compound; symmetry; theory; interband ε2 at 0.5 eV
Er3RhPd2Si3; P-62m; ML-DFT (r2SCAN); 27.4
AlAuGe3Sn5Y; Fm-3m, No. 225; ML-DFT (r2SCAN); 110